Surrogate-model predictions

crystal	method	remark	W_sep [J m⁻²]
platinum manganese (110) (P4/mmm) on top of zinc silicon arsenide (110) (I-42d)	ML-r2SCAN+rVV10	this method failed a lab check: work of separation	2.03
titanium monosilicide (001) (Pnma) on top of Ti3Se4 (10-10) (P63/m)	ML-r2SCAN+rVV10	-	1.66